# ML estimates for real and hypothetical materials (not simulated directly)

Within ML-r2SCAN+rVV10 with HSE06 band edges, the Pt (111)/1L-WSe₂ junction (remark: this method failed a lab check) is found to have a ΦBn of 1.17 eV.